VCrCu₂Ge₄ (space group P4mm, tetragonal) by ML-r²SCAN => theoretical density 7.5 g/cm3
NaZr2Ta4Ge2 (space group Pmmm) by ML-r²SCAN => theoretical density 10 g/cm3